Estimated by a model fitted to DFT

## polar orthorhombic HfO2, interstitial Ru atom with charge +2
ML-estimated r2SCAN results
hopping barrier for long-range diffusion: 2.98 eV

## zinc-blende ZnS, Zr_int [+1]
estimated r2SCAN results
kinetic barrier to long-range diffusion: 1.38 eV

## YF3, Hf in interstitial configuration in the +2 charge state, orthorhombic
ML-predicted r2SCAN results
migration barrier: 1.72 eV

## wurtzite AlN, Fe in interstitial configuration in the +1 charge state
estimated r2SCAN results
rate-limiting migration barrier: 1.25 eV

## rutile GeO2, diffusing N interstitials with charge +3
ML-predicted HSE06 results
rate-limiting migration barrier: 1.19 eV

## ZrO2 in P21/c, mobile interstitial Mn carrying total charge 0, monoclinic
ML-predicted HSE06 results
migration barrier: 2.5 eV

## SnO2 in P42/mnm, mobile interstitial Cr, q = +4, rutile
ML-predicted r2SCAN results
migration barrier: 1.27 eV

## Cu2O, interstitially diffusing Sn with charge 0, cuprite
surrogate HSE06 results
migration barrier: 0.65 eV

## SiC, -2 state of vacancy-mediated Ti_C (V_C partner), 4H
surrogate r2SCAN results
migration energy: 4.36 eV

## AlAs in F-43m, vacancy-mediated Sb_Al (V_Al partner) carrying total charge -1, zinc-blende
ML-predicted r2SCAN results
activation energy for migration: 2.07 eV